Properties predicted by machine learning for real and hypothetical materials:

compound; symmetry; theory; elastic shear modulus [GPa]
F6 Mg2 V1; P42/mnm; ML-r2SCAN+U; 47.3
Li2 Ni6 Os3 Si4 Zn1; P-4m2; ML-r2SCAN meta-GGA; 89